A fitted model's guesses for known or invented materials (not first-principles results).

formula	method	remark	electron barrier height [eV]
PdGa on 6H-SiC(000-1)	ML-r2SCAN with HSE06 band edges	this method failed a lab check	1.60
VSi2/AlN(000-1) interface	ML-r2SCAN with HSE06 band edges	this method failed a lab check	1.93
FeB4/Si(111) interface, with segregated Zn	ML-r2SCAN with HSE06 band edges	this method failed a lab check	0.55
Nb3Rh on β-Ga2O3(001)	ML-r2SCAN with HSE06 band edges	this method failed a lab check	0.04
GdB6/c-BN(110) interface	ML-r2SCAN with HSE06 band edges	this method failed a lab check; 4f levels left out	2.12
Ta2AlC/Si(100) interface	ML-r2SCAN with HSE06 band edges	this method failed a lab check	0.27
RuB2/CdS(10-10) interface	ML-r2SCAN with HSE06 band edges	this method failed a lab check	0.12
AuCu3 on c-BN(110)	ML-r2SCAN with HSE06 band edges	this method failed a lab check	2.59
RhTe2 on 3C-SiC(001)	ML-r2SCAN with HSE06 band edges	this method failed a lab check	0.34
YPd3/GaAs(100) interface	ML-r2SCAN with HSE06 band edges	this method failed a lab check	0.58
C49-TiSi2/AlN(0001) interface	ML-r2SCAN with HSE06 band edges	this method failed a lab check	2.62
GdB6 on Ge(110)	ML-r2SCAN with HSE06 band edges	this method failed a lab check; 4f levels left out	0.41